Q: What does ML-r²SCAN give for Mn2BiRuSe4F2 (Pnma)?
A: The phonon free energy F_ph(100 K) is 25.6 meV per atom.

Q: What does ML-r2SCAN+rVV10 give for Ca2LaBiSb (Cmc2_1)?
A: The phonon free energy F_ph(100 K) is 12.9 meV per atom.